# A fitted model's guesses for known or invented materials

Calculations on Ag₂Ca₃F₈ (C2/m, no. 12) with ML-DFT-r2SCAN yield an electronic polarisability of 15.5 Å³ per formula unit.

Calculations on FrAgPS3 (P-1) with ML-r²SCAN+SOC yield a r2SCAN gap with the coupling of 2.48 eV.

Calculations on NZnZr₃ (R-3c, no. 167) with ML-DFT-r2SCAN yield a wavelength (dip in reflectance) of 584 nm.

Calculations on O₂₄SrTi₄V₆ (R-3, no. 148) (at T = 300 K) with ML-DFT-r2SCAN yield a median speed (heat carriers) of 2.06 km/s.